Machine-learning estimates, not calculations

Crystal; Theory; Remark; Result
CoSi2(111) on top of Os(0001); ML-predicted r2SCAN+rVV10; -; ideal work of separation (W_sep) 4.35 J/m²
I4/mcm W2B(001) on I4/mmm SrO2(001); ML-predicted r2SCAN+rVV10; this method failed a lab check: work of separation; ideal work of separation (W_sep) 5.64 J/m²
NdCd(110) on top of AlAs(110); ML-predicted r2SCAN+rVV10; this method failed a lab check: work of separation; ideal work of separation (W_sep) 1.81 J/m²
I4/mmm Ba2ZnN2(101) on Pnma BaH2(001); ML-predicted r2SCAN+rVV10; -; ideal work of separation (W_sep) 1.22 J/m²
Ta3S2(010) on top of BaTe2(101); ML-predicted r2SCAN+rVV10; this method failed a lab check: work of separation; ideal work of separation (W_sep) 0.44 J/m²
Ti(0001)/ZrSi(111) (FeB type) stack; ML-predicted r2SCAN+rVV10; this method has passed no lab check, and failed one on pairs that react; separation work 3.98 J/m²
ScPt3(111) on top of TaN(11-20) (P-62m); ML-predicted r2SCAN+rVV10; -; ideal work of separation (W_sep) 2.32 J/m²
Fd-3m NdPt2(110) on P21/m ZrTe3(10-1); ML-predicted r2SCAN+rVV10; -; ideal work of separation (W_sep) 1.81 J/m²
Gd2Ti2O7(100) on top of monoclinic BiVO4(010); ML-predicted r2SCAN+rVV10; -; ideal work of separation (W_sep) 1.28 J/m²
Fd-3m NdMg2(100) on P4/nmm SrHBr(001); ML-predicted r2SCAN+rVV10; this method failed a lab check: work of separation; ideal work of separation (W_sep) 0.43 J/m²
PtAs2(100) on top of KLaS2(10-14); ML-predicted r2SCAN+rVV10; -; ideal work of separation (W_sep) 0.65 J/m²
Pm-3m LaPd3(111) on P63mc CdBr2(0001); ML-predicted r2SCAN+rVV10; this method failed a lab check: work of separation; ideal work of separation (W_sep) 0.54 J/m²